Mg₂PdGeO₆ in R3, #146
functional: ML-r²SCAN
mean κ_lat at 300 K with no phonon–isotope scattering (r2SCAN phonon BTE): 18.0 W/m-K

Ba₄Sr₃CaTe₈ in P1, #1
functional: ML-HSE06
predicted VBM–CBM gap: 2.40 eV

Ra₃Nb₂O₂(PO₄)₄ in P1̄, #2, at 300 K
functional: ML-r²SCAN
κ_L (isotopically pure): 0.88 W/m-K

PdS(101)/Zn₃Mo₂O₉(001) stack
functional: ML-r2SCAN+rVV10
remark: this method failed a lab check
work of separation: 0.71 J m-2

AmOBr₃ in C2/m, #12, (1 0 0) surface
functional: ML-r2SCAN+rVV10
γ_surf: 0.15 J m-2

In₀.₁₈₇₅Al₀.₁₂₅Ga₀.₆₈₇₅As₀.₆₈₇₅P₀.₃₁₂₅/InAsSb (6.25% Sb) (substrate: GaAs(001))
functional: ML-HSE06 + SOC
remark: this method failed a lab check
conduction-band offset (InAs₀.₉₃₇₅Sb₀.₀₆₂₅ minus In₀.₁₈₇₅Al₀.₁₂₅Ga₀.₆₈₇₅As₀.₆₈₇₅P₀.₃₁₂₅): -0.71 eV

CaY₃Rh₄C₄ in Pccm, #49
functional: ML-r²SCAN
K_0: 132 GPa

tetragonal YSi₂(001) contact on rhombohedral InSe(0001)
functional: ML-r2SCAN+rVV10 with HSE06 band edges
remark: this method failed a lab check
electron injection barrier: -0.09 eV

Ni₂B/ZnS(110) Schottky junction
functional: ML-r²SCAN
interfacial energy σ: 1.67 J m-2

Ca₈Al₁₆Ga₃Ir₉Pt₄ in P4mm, #99
functional: ML-r²SCAN
predicted VBM–CBM gap: 0.00 eV

Ni(001) deposited on rock salt-structured HfC(001)
functional: ML-r2SCAN+rVV10
remark: this method failed a lab check
work of separation: 3.36 J m-2

Pt₁₅RuSe₁₆ in Fmmm, #69, vacancy-mediated Pt self-diffusion, ion charge: 1, path: the easiest
functional: ML-HSE06 on a learned potential's paths
migration barrier E_m: 1.70 eV